Surrogate-model predictions

Calculations on the orthorhombic PdGe(011)/chalcopyrite MgGeP₂(100) interface with ML-estimated r2SCAN+rVV10 (remark: this method failed a lab check: work of separation) yield a work of separation W_sep of 1.3 J/m^2.

With ML-estimated r2SCAN+rVV10, we obtain for the rhombohedral NdAlO₃(01-12)/orthorhombic CdP₂(100) interface a work of separation W_sep of 1.3 J/m^2.

With ML-estimated r2SCAN+rVV10, we obtain for P6/mmm YCu5(0001) on F-43m CdSe(110) (remark: this method failed a lab check: work of separation) a work of separation W_sep of 1.5 J/m^2.

Calculations on the B1 MgO(100)/emplectite BiCuS₂(001) interface with ML-estimated r2SCAN+rVV10 yield a work of separation W_sep of 0.4 J/m^2.

With ML-estimated r2SCAN+rVV10, we obtain for the cubic ScPt₃(111)/hexagonal InGaO₃(0001) interface (remark: this method failed a lab check: work of separation) a work of separation W_sep of 2 J/m^2.

Calculations on the cubic CsBr(110)/monoclinic Cu₂GeS₃(010) interface with ML-estimated r2SCAN+rVV10 yield a work of separation W_sep of 0.3 J/m^2.

With ML-estimated r2SCAN+rVV10, we obtain for the hexagonal TaS₂(0001)/body-centered cubic V(111) interface a work of separation W_sep of 3.3 J/m^2.

Calculations on Y(0001) deposited on TaN-ended TaN(11−21) (ε-TaN structure) with ML-estimated r2SCAN+rVV10 (remark: this method has passed no lab check, and failed one on pairs that react) yield a work of separation W_sep of 3.3 J/m^2.

With ML-estimated r2SCAN+rVV10, we obtain for the cubic TaIr₃(100)/face-centered cubic Ni(100) interface a work of separation W_sep of 5.5 J/m^2.

Calculations on the inverse perovskite Ti₃InN(100)/orthorhombic YGe(001) interface with ML-estimated r2SCAN+rVV10 yield a work of separation W_sep of 2.4 J/m^2.

With ML-estimated r2SCAN+rVV10, we obtain for AgMg(110) deposited on N-ended Ti₃AlN(111) (antiperovskite structure) (remark: this method has passed no lab check, and failed one on pairs that react) a work of separation W_sep of 2.2 J/m^2.

With ML-estimated r2SCAN+rVV10, we obtain for Pt(001) deposited on TiSi₂(001) (C49 structure) (remark: this method has passed no lab check, and failed one on pairs that react) a work of separation W_sep of 5.2 J/m^2.

Calculations on Pd(001) on TaN(11−20) (ε-TaN structure) with ML-estimated r2SCAN+rVV10 (remark: this method has passed no lab check, and failed one on pairs that react) yield a work of separation W_sep of 2.5 J/m^2.

With ML-estimated r2SCAN+rVV10, we obtain for the hexagonal LiPd(0001)/rhombohedral Ca₂PI(10-14) interface (remark: this method failed a lab check: work of separation) a work of separation W_sep of 1.3 J/m^2.

Calculations on Fd-3m LuRh2(100) on Pm-3n Nb3Sn(100) with ML-estimated r2SCAN+rVV10 yield a work of separation W_sep of 4.9 J/m^2.

With ML-estimated r2SCAN+rVV10, we obtain for the tetragonal Sn(100)/orthorhombic Sc₂S₃(001) interface (remark: this method failed a lab check: work of separation) a work of separation W_sep of 0.6 J/m^2.

With ML-estimated r2SCAN+rVV10, we obtain for Fm-3m Ag(110) on Fm-3m Ba2MgWO6(110) (remark: this method failed a lab check: work of separation) a work of separation W_sep of 0.9 J/m^2.

Calculations on the trigonal HfS₂(0001)/hexagonal GaN(10-10) interface with ML-estimated r2SCAN+rVV10 yield a work of separation W_sep of 0.4 J/m^2.

Calculations on the tetragonal ZrAl₃(001)/bct In(101) interface with ML-estimated r2SCAN+rVV10 yield a work of separation W_sep of 1.7 J/m^2.

With ML-estimated r2SCAN+rVV10, we obtain for the cubic PtAl(111)/rhombohedral KErS₂(0001) interface (remark: this method failed a lab check: work of separation) a work of separation W_sep of 0.5 J/m^2.

Calculations on the hexagonal NbN(10-11)/orthorhombic CaAg(001) interface with ML-estimated r2SCAN+rVV10 yield a work of separation W_sep of 2.2 J/m^2.

With ML-estimated r2SCAN+rVV10, we obtain for Pm-3m LaMg(110) on R-3m Pt3Te4(0001) a work of separation W_sep of 1.7 J/m^2.

Calculations on the cubic LaH₂(111)/hexagonal AuSn(10-10) interface with ML-estimated r2SCAN+rVV10 yield a work of separation W_sep of 1.5 J/m^2.

Calculations on the hexagonal Tb(10-11)/hexagonal Tm(0001) interface with ML-estimated r2SCAN+rVV10 yield a work of separation W_sep of 2.2 J/m^2.

Calculations on the face-centered cubic Pd(100)/orthorhombic Ni₂Si(001) interface with ML-estimated r2SCAN+rVV10 yield a work of separation W_sep of 4.3 J/m^2.

With ML-estimated r2SCAN+rVV10, we obtain for the cubic VN(100)/cubic YPt₃(111) interface a work of separation W_sep of 2.3 J/m^2.

With ML-estimated r2SCAN+rVV10, we obtain for the hexagonal Pr(0001)/orthorhombic CaSnO₃(100) interface (remark: this method failed a lab check: work of separation) a work of separation W_sep of 2.9 J/m^2.

Calculations on the hexagonal Nd(0001)/hexagonal ZnO(0001)A interface with ML-estimated r2SCAN+rVV10 (remark: this method failed a lab check: work of separation) yield a work of separation W_sep of 3.6 J/m^2.

With ML-estimated r2SCAN+rVV10, we obtain for the β-Ta₂N(0001)/α-W(110) interface a work of separation W_sep of 6.7 J/m^2.

With ML-estimated r2SCAN+rVV10, we obtain for Cu(111) on NaTaO3(001) (orthorhombic perovskite structure) (remark: this method failed a lab check: a work of adhesion's change between two substrates) a work of separation W_sep of 0.8 J/m^2.

With ML-estimated r2SCAN+rVV10, we obtain for the trigonal ZrTe₂(0001)/tetragonal InBi(001) interface a work of separation W_sep of 0.3 J/m^2.

Calculations on Fm-3m Au(100) on R-3m Ba3V2O8(0001) with ML-estimated r2SCAN+rVV10 (remark: this method failed a lab check: work of separation) yield a work of separation W_sep of 0.5 J/m^2.